- Al(100)/monolayer MoTe2: ML-r²SCAN+rVV10 with HSE06 band edges (remark: this method failed a lab check) φBn 0.63 eV
- MgHf(NO4)2 (space group C2/m, monoclinic): ML-r2SCAN (remark: without LO-TO splitting) highest optical phonon frequency at Γ 1397 cm⁻¹
- Sc4GeC2Sb (space group P-6m2, hexagonal): ML-r2SCAN plasma frequency ωp 4.64 eV
- Cs2NiAl4Si2 (space group I4/mmm, tetragonal): ML-r2SCAN formation energy per atom -0.20 eV/atom
- Ge31Sb4Se52S13 glass (at.%): ML-r²SCAN+rVV10 (remark: a learned potential made the glass) density ρ 4.12 g/cm^3
- amorphous HfO2/Zn3V interface: ML-r2SCAN (remark: a learned potential made the glass) unrelaxed work of separation 1.12 J/m^2
- Ba4Ge4Ir3Pt6Rh (space group F-43m, cubic): ML-r2SCAN shear elastic modulus 37.2 GPa
- Ba2Ag3Ga5 (space group P-4m2, tetragonal): ML-r2SCAN estimated band gap 0.00 eV